| compound | symmetry | method | effective hole mass [m₀] |
|---|---|---|---|
| Cd3PF9 | Pbcm, #57 | ML-DFT-r2SCAN | 2.13 |